a-HfO<sub>2</sub> covered by Re, with 7 interfacial O atoms per nm² by ML-r2SCAN (remark: a learned potential made the glass) -> ideal work of separation with unrelaxed surfaces 2.40 J m⁻²
largely disordered ScV on amorphous Al2O3 with 7 O/nm² between them by ML-r2SCAN (remark: a learned potential made the glass) -> ideal work of separation with unrelaxed surfaces 2.84 J m⁻²
a-HfSiO<sub>4</sub> covered by Zn, with 2 interfacial O atoms per nm² by ML-r2SCAN (remark: a learned potential made the glass) -> ideal work of separation with unrelaxed surfaces 1.22 J m⁻²
a-HfO<sub>2</sub> covered by largely disordered Ca<sub>3</sub>Sr, with 2 interfacial O atoms per nm² by ML-r2SCAN (remark: a learned potential made the glass) -> ideal work of separation with unrelaxed surfaces 3.09 J m⁻²
a-ZrO<sub>2</sub> covered by crystalline Ir<sub>3</sub>Ni by ML-r2SCAN (remark: a learned potential made the glass) -> ideal work of separation with unrelaxed surfaces 1.50 J m⁻²
a-Al<sub>2</sub>O<sub>3</sub> covered by Ir<sub>3</sub>V, with 4.5 interfacial O atoms per nm² by ML-r2SCAN (remark: a learned potential made the glass) -> ideal work of separation with unrelaxed surfaces 2.17 J m⁻²
crystalline Ta3NbN4 on amorphous HfO2 by ML-r2SCAN (remark: a learned potential made the glass) -> ideal work of separation with unrelaxed surfaces 1.40 J m⁻²
a-ZrO<sub>2</sub> covered by crystalline TaN, with 4.5 interfacial O atoms per nm² by ML-r2SCAN (remark: a learned potential made the glass) -> ideal work of separation with unrelaxed surfaces 3.58 J m⁻²
a-SiO<sub>2</sub> covered by crystalline IrAl by ML-r2SCAN (remark: a learned potential made the glass) -> ideal work of separation with unrelaxed surfaces 1.26 J m⁻²
a-Al<sub>2</sub>O<sub>3</sub> covered by Hf<sub>3</sub>Al by ML-r2SCAN (remark: a learned potential made the glass) -> ideal work of separation with unrelaxed surfaces 3.04 J m⁻²
Zn3Pt on amorphous HfSiO4 by ML-r2SCAN (remark: a learned potential made the glass) -> ideal work of separation with unrelaxed surfaces 0.66 J m⁻²
a-Al<sub>2</sub>O<sub>3</sub> covered by RuSi by ML-r2SCAN (remark: a learned potential made the glass) -> ideal work of separation with unrelaxed surfaces 1.12 J m⁻²
a-HfSiO<sub>4</sub> covered by largely disordered AlBa by ML-r2SCAN (remark: a learned potential made the glass) -> ideal work of separation with unrelaxed surfaces 2.29 J m⁻²
a-ZrO<sub>2</sub> covered by MnSb by ML-r2SCAN (remark: a learned potential made the glass) -> ideal work of separation with unrelaxed surfaces 0.33 J m⁻²
Ti3Ga on amorphous SiO2 by ML-r2SCAN (remark: a learned potential made the glass) -> ideal work of separation with unrelaxed surfaces 1.97 J m⁻²
a-SiO<sub>2</sub> covered by Ru<sub>3</sub>Ir by ML-r2SCAN (remark: a learned potential made the glass) -> ideal work of separation with unrelaxed surfaces 0.85 J m⁻²
crystalline SnN on amorphous Al2O3 by ML-r2SCAN (remark: a learned potential made the glass) -> ideal work of separation with unrelaxed surfaces 0.86 J m⁻²
a-HfO<sub>2</sub> covered by OsLu by ML-r2SCAN (remark: a learned potential made the glass) -> ideal work of separation with unrelaxed surfaces 3.54 J m⁻²
a-ZrO<sub>2</sub> covered by TaZr, with 7 interfacial O atoms per nm² by ML-r2SCAN (remark: a learned potential made the glass) -> ideal work of separation with unrelaxed surfaces 3.11 J m⁻²
ZrSr on amorphous HfO2 by ML-r2SCAN (remark: a learned potential made the glass) -> ideal work of separation with unrelaxed surfaces 2.70 J m⁻²
a-HfO<sub>2</sub> covered by Ti<sub>3</sub>In, with 4.5 interfacial O atoms per nm² by ML-r2SCAN (remark: a learned potential made the glass) -> ideal work of separation with unrelaxed surfaces 3.43 J m⁻²
a-Al<sub>2</sub>O<sub>3</sub> covered by Ta<sub>3</sub>Ti, with 2 interfacial O atoms per nm² by ML-r2SCAN (remark: a learned potential made the glass) -> ideal work of separation with unrelaxed surfaces 2.97 J m⁻²
a-HfO<sub>2</sub> covered by Zr<sub>3</sub>Be by ML-r2SCAN (remark: a learned potential made the glass) -> ideal work of separation with unrelaxed surfaces 3.67 J m⁻²
a-HfO<sub>2</sub> covered by largely disordered HfLu, with 4.5 interfacial O atoms per nm² by ML-r2SCAN (remark: a learned potential made the glass) -> ideal work of separation with unrelaxed surfaces 4.22 J m⁻²